Sr2AuBi [Fm-3m], (111) surface by ML-r2SCAN → ionization energy 2.9 eV
SbNS [P21/c], (1 1 -2) facet by ML-r2SCAN+D4 → ionization energy 5.6 eV
AlYH2O2 [P4/nmm], (2 0 1) facet by ML-r2SCAN → ionization energy 5.7 eV
LiInSi5 [Cmc21], (110) surface by ML-r2SCAN → ionization energy 4.2 eV
CaHfSiO5 [R3], (01-12) surface by ML-r2SCAN → ionization energy 6.5 eV
Mg12BeS13 [R3], (01-12) surface by ML-r2SCAN → ionization energy 6.4 eV
MgSe [P4/nmm], (1 0 4) facet by ML-r2SCAN+rVV10 → ionization energy 5.8 eV
Ba2H3Cl [P-3m1], (10-13) facet by ML-r2SCAN+rVV10 → ionization energy 4.3 eV
Rb4Ca3F10 [Cmce], (1 1 1) facet by ML-r2SCAN → ionization energy 6.6 eV
Sc4Fe2O9 [P21/c], (11-1) surface by ML-r2SCAN → ionization energy 5.6 eV
AlHfO3F [P21/c], (0 1 0) facet by ML-r2SCAN → ionization energy 7.8 eV
BaZrO3 [Pnma], (2 0 1) facet by ML-r2SCAN → ionization energy 5.2 eV
KSmTeSe [P4/mmm], (1 1 0) facet by ML-r2SCAN (remark: 4f levels left out) → ionization energy 4.6 eV
Zn10InGa3O16 [P2/m], (001) surface by ML-r2SCAN → ionization energy 6.5 eV
RbMgDyTe3 [Cmc21], (0 1 0) facet by ML-r2SCAN+rVV10 (remark: 4f levels left out) → ionization energy 3.3 eV
BeZn2S3 [Cmc21], (100) surface by ML-r2SCAN+rVV10 → ionization energy 6.7 eV
GaSiCN [P3m1], (11-20) facet by ML-r2SCAN → ionization energy 5.5 eV
Ni2GaO2N [R3m], (11-20) facet by ML-r2SCAN → ionization energy 4.9 eV
Sc3In5O12 [R-3], (01-12) facet by ML-r2SCAN+rVV10 → ionization energy 5.9 eV
BeAlPSe [R3m], (02-21) surface by ML-r2SCAN → ionization energy 5.8 eV
Ra2SnTiO6 [Fm-3m], (3 3 1) facet by ML-r2SCAN → ionization energy 5.4 eV
Sm2WO6 [Pmn21], (0 1 0) facet by ML-r2SCAN (remark: 4f levels left out) → ionization energy 6.7 eV
Co2ZnO4 [P4/ncc], (0 0 1) facet by ML-r2SCAN → ionization energy 5.2 eV
CdNiO2 [C2/m], (131) surface by ML-r2SCAN+U → ionization energy 4.8 eV
FrTeF5 [Pnma], (2 1 0) facet by ML-r2SCAN+rVV10 → ionization energy 7.5 eV
Ba2HfTiO6 [Fm-3m], (1 0 0) facet by ML-r2SCAN+rVV10 → ionization energy 4.5 eV
SrSeO4 [Pbcn], (110) surface by ML-r2SCAN → ionization energy 7.2 eV
Mg4CdBi8Se6S11 [P-1], (1 0 3) facet by ML-r2SCAN → ionization energy 5.4 eV
As2Te3 [P21/c], (0 1 0) facet by ML-r2SCAN+rVV10 → ionization energy 4.9 eV
ScRhO3 [Pnma], (1 2 1) facet by ML-r2SCAN → ionization energy 5.4 eV
CuInSiTe4 [I-4], (1 0 0) facet by ML-r2SCAN → ionization energy 5.2 eV
Sr2In2O5 [Ima2], (010) surface by ML-r2SCAN+rVV10 → ionization energy 5.8 eV